Rough figures, taken from calculations and perturbed at random.

The approximate r²SCAN+rVV10 with HSE06 band edges barrier height for electrons going from ZnFe2O4 to Ga2O3 for a monoclinic Ga2O3(100)/ZnFe2O4(100) junction is 1.96 eV.
For a Cu3TaSe4(110)/ZnGeAs2(110) junction, approximate r²SCAN+rVV10 with HSE06 band edges gives the barrier height for electrons going from ZnGeAs2 to Cu3TaSe4 as about 0.69 eV.
The short answer is that the approximate r²SCAN+rVV10 with HSE06 band edges barrier height for electrons going from C to LaSeF for a LaSeF(0001)/cubic C(111) junction is -1.32 eV.
The approximate r²SCAN+rVV10 with HSE06 band edges number for the barrier height for electrons going from PbSe to Cu2HgSiTe4 of a Cu2HgSiTe4(001)/PbSe(100) junction is about 0.72 eV.
The entry for a BaPdS2(110)/RbSmO2(0001) junction (remark: 4f levels left out) records the approximate r²SCAN+rVV10 with HSE06 band edges barrier height for electrons going from RbSmO2 to BaPdS2 as about -4.14 eV.
With the approximate r²SCAN+rVV10 with HSE06 band edges functional, the barrier height for electrons going from TlI to AlP for F-43m AlP(110) on Cmcm TlI(001) works out to about 0.03 eV.
The approximate r²SCAN+rVV10 with HSE06 band edges number for the barrier height for electrons going from YBO3 to HfS2 of a HfS2(0001)/YBO3(100) junction is about -5.35 eV.
